# Output of a DFT surrogate for possibly hypothetical materials

* AgCuCr₂O₄ (#187): ML-HSE06, on the structure from r2SCAN+U ε_∞ 5.87
* YSiN (R-3m): ML-r2SCAN+rVV10 estimated bandgap energy 0.00 eV
* AgAlO2 (R-3m), interstitial Ag: ML-r2SCAN with HSE06 band edges (remark: further charges may be stable) ε(+/0) − E_v 2.55 eV
* glassy Si₀.₄₁Ta₀.₃₅Ti₀.₂Y₀.₀₄OxNy (N/(N+O) = 0.17): ML-r2SCAN meta-GGA (remark: a learned potential made the glass) E_form -2.61 eV/atom
* Y₂BeS₄ (#62): ML-r2SCAN meta-GGA ε_∞ 5.38
* YCu₃Te₃ (#58), Mg_Y: ML-HSE06 hybrid DFT (remark: further charges may be stable) ε(0/-) − E_v 0.00 eV
* Al₂O₃ with a Sb overlayer: ML-r2SCAN meta-GGA (remark: a learned potential made the glass) W_sep (unrelaxed) 0.23 J/m2
* Tl5Nb2O4Cl9 (Immm): ML-HSE06 with spin-orbit coupling estimated bandgap energy 2.81 eV